Estimated by a model fitted to DFT

CdF2(110)/Na2S(110) interface by estimated r2SCAN+rVV10 -> work of separation 1.1 J m⁻²
NbP(103)/Ni3B(011) interface by estimated r2SCAN+rVV10 -> work of separation 3.94 J m⁻²
Au(111)/cubic CuI(111)A interface by estimated r2SCAN+rVV10 (remark: this method failed a lab check: work of separation) -> work of separation 0.86 J m⁻²
Rh2P(110)/Mg2Ge(111) interface by estimated r2SCAN+rVV10 (remark: this method failed a lab check: work of separation) -> work of separation 2.01 J m⁻²
AgAlTe2(103)/Ba2Bi2O5(011) interface by estimated r2SCAN+rVV10 -> work of separation 0.57 J m⁻²
Zr3Al3C5(0001)/InAs(110) interface by estimated r2SCAN+rVV10 (remark: this method failed a lab check: work of separation) -> work of separation 1.56 J m⁻²
AlO2H(100)/PbS(110) interface by estimated r2SCAN+rVV10 -> work of separation 0.51 J m⁻²
GeS2(001)/Ga2Te5(100) interface by estimated r2SCAN+rVV10 -> work of separation 0.17 J m⁻²
NbIr(110)/MgAl2O4(100) interface by estimated r2SCAN+rVV10 (remark: this method failed a lab check: work of separation) -> work of separation 3.05 J m⁻²
Ni(111)/WB(112) interface by estimated r2SCAN+rVV10 (remark: this method has passed no lab check, and failed one on pairs that react) -> work of separation 4.49 J m⁻²
YRh2(100)/MgS(100) interface by estimated r2SCAN+rVV10 (remark: this method failed a lab check: work of separation) -> work of separation 1.43 J m⁻²
Pnma PtGe(001) on P-3m1 Ta2C(10-10) by estimated r2SCAN+rVV10 -> work of separation 4.18 J m⁻²
Ti5Te4(110)/NbPd3(112) interface by estimated r2SCAN+rVV10 -> work of separation 1.94 J m⁻²
NbTe4(100)/Ag2GeS3(100) interface by estimated r2SCAN+rVV10 (remark: this method failed a lab check: work of separation) -> work of separation 0.36 J m⁻²
Fm-3m Ir(100) on Pm-3n Nb3Au(100) by estimated r2SCAN+rVV10 -> work of separation 6.07 J m⁻²
ScS(100)/Ti2GaN(0001) interface by estimated r2SCAN+rVV10 -> work of separation 2.49 J m⁻²
Cmcm Pd3S(001) on P4/mmm TaRu(111) by estimated r2SCAN+rVV10 -> work of separation 4.28 J m⁻²
Nb(110)/MgB2(0001) interface by estimated r2SCAN+rVV10 -> work of separation 6.97 J m⁻²
La2BiO2(103)/CuBSe2(101) interface by estimated r2SCAN+rVV10 (remark: this method failed a lab check: work of separation) -> work of separation 0.98 J m⁻²
Hf(0001) on TiSi-ended Ti5Si3(10−11) (Mn5Si3 structure) by estimated r2SCAN+rVV10 (remark: this method has passed no lab check, and failed one on pairs that react) -> work of separation 3.55 J m⁻²
SrS(100)/TiPtSn(110) interface by estimated r2SCAN+rVV10 -> work of separation 1.08 J m⁻²
Pd(111)/BaSnO3(100) interface by estimated r2SCAN+rVV10 (remark: this method failed a lab check: work of separation) -> work of separation 1.83 J m⁻²
NbAs(103)/Ni3Ge(110) interface by estimated r2SCAN+rVV10 -> work of separation 3.34 J m⁻²
F-43m InP(100) on R-3m KSmS2(10-14) by estimated r2SCAN+rVV10 -> work of separation 0.73 J m⁻²